Ta10Pd5Ru18Rh27 (P2/m, no. 10) by ML-r²SCAN → smallest principal plasma frequency 2.65 eV
LaSnSi (Cmcm, no. 63) by ML-r²SCAN → smallest principal plasma frequency 2.43 eV
Sc3MgS2 (Immm) by ML-r²SCAN → smallest principal plasma frequency 2.49 eV
GaNiSn5Rh (Pm, no. 6) by ML-r²SCAN → smallest principal plasma frequency 3.80 eV
BaCu2As2 (P4/nmm, no. 129) by ML-r²SCAN → smallest principal plasma frequency 2.23 eV
Pd3Mg (I4/mmm, no. 139) by ML-r²SCAN → smallest principal plasma frequency 3.19 eV
CaZn2Ga4 (I4/mmm, no. 139) by ML-r²SCAN → smallest principal plasma frequency 6.10 eV
Sr3In2Ge4 (C2/m) by ML-r²SCAN → smallest principal plasma frequency 0.95 eV
La3Co10P6Se5 (P-6m2) by ML-r²SCAN → smallest principal plasma frequency 0.96 eV
Sr2Ir2Ga3 (C2/m, no. 12) by ML-r²SCAN → smallest principal plasma frequency 2.43 eV
HfTi2S (Cmcm) by ML-r²SCAN → smallest principal plasma frequency 2.44 eV
SrRhBi2 (Cmcm) by ML-r²SCAN → smallest principal plasma frequency 2.32 eV
LaCaSr2Co (P-4m2, no. 115) by ML-r²SCAN → smallest principal plasma frequency 1.75 eV
Au2RhAl (Fmmm, no. 69) by ML-r²SCAN → smallest principal plasma frequency 3.05 eV
CaMo2Al9 (P6/mmm) by ML-r²SCAN → smallest principal plasma frequency 2.83 eV
Sc2CaC6 (P6/mmm, no. 191) by ML-r²SCAN → smallest principal plasma frequency 4.21 eV
U2CoN2 (I4/mmm, no. 139) by ML-r²SCAN → smallest principal plasma frequency 1.84 eV
Ni9Zn2O (P4/mmm, no. 123) by ML-r²SCAN → smallest principal plasma frequency 3.03 eV
Sc2Ag2In3 (Immm) by ML-r²SCAN → smallest principal plasma frequency 3.22 eV
In9Ag4Sb8Pd9 (P4/mmm, no. 123) by ML-r²SCAN → smallest principal plasma frequency 3.40 eV
Mg2Ir3GaSi4 (P-4m2, no. 115) by ML-r²SCAN → smallest principal plasma frequency 3.10 eV
Co5Ag35Ge7Sb32Te (C2) by ML-r²SCAN+rVV10 → smallest principal plasma frequency 1.41 eV
Ca12Ti4Mn2Fe5Pt3 (C2/m, no. 12) by ML-r²SCAN → smallest principal plasma frequency 0.88 eV
CuGa2Si2 (Cmcm, no. 63) by ML-r²SCAN → smallest principal plasma frequency 3.56 eV
BaPtAg6 (P4/mmm) by ML-r²SCAN → smallest principal plasma frequency 4.17 eV
Sr3Y4In4 (Immm, no. 71) by ML-r²SCAN → smallest principal plasma frequency 0.97 eV
Sc2Rh4GeTi3 (P-4m2) by ML-r²SCAN → smallest principal plasma frequency 2.00 eV
BaMgAuIn (R3m, no. 160) by ML-r²SCAN → smallest principal plasma frequency 2.77 eV
Y3MgAgAu2Si2 (Amm2) by ML-r²SCAN → smallest principal plasma frequency 2.41 eV
CaCoC (P4/nmm, no. 129) by ML-r²SCAN+rVV10 → smallest principal plasma frequency 2.45 eV
Sc3Nb3BiSb3Ir2 (P-6m2, no. 187) by ML-r²SCAN+rVV10 → smallest principal plasma frequency 1.65 eV
NbCo9Sb2 (P4/mmm, no. 123) by ML-r²SCAN → smallest principal plasma frequency 2.21 eV